Estimates, from a fitted model

Columns: ML-estimated energy of formation [eV/atom]; ML-estimated volume per atom [Å³]
Gd₂UO₂: -2.5 18.32
U₂Re₂O₁₃: -2.4 16.26
U2SnH4O10: -2.2 12.60
Si3Th4: -0.76 25.0
Li₄Hf₃UMo₃O₁₇: -2.9 11.76
UZnH₆O₇: -1.7 10.32
AmCl₂: -2.4 26.5
Ce₀.₅Th₀.₅C₀.₉₉: -0.51 19.24
K₂Na₂ThAs₂O₉: -2.4 15.32
Rb3PaHF9: -3.3 17.08
UH₈Se₈ (No. 15): -0.31 19.20
Hf₂ThC₃: -0.9 14.74
K₇U₂TaAs₈: -0.73 30.6
Yb0.8U0.2Mg2: -0.09 27.6
Tb₂Am₆TeO₁₁: -3.5 16.32
U2GeH4O10: -2.2 12.77
PaSi: -0.59 21.3
Th3CCl16: -1.9 28.5
C₂Pt₃Pu (No. 191): -0.31 14.41
PuS₂: -1.9 20.7
Co₄U: -0.15 13.25
GePo: -0.15 29.0
Th₂Zr₃Co₃Os₄: -0.42 17.84
ThSnO₄: -3.1 13.71